At the ML model of a dielectric-dependent hybrid+SOC level, β-In0.5Ga1.5O3/β-Al1.5Ga0.5O3 on β-Al0.5Ga1.5O3(−201) (remark: this method failed a lab check) shows a conduction band offset E_c(second layer) − E_c(first layer) of 1.48 eV.
According to ML-r2SCAN, tetragonal Bi2HfNi4Sb2Zr2 (I-42m, tetragonal) has a heat of formation of -0.60 eV atom⁻¹.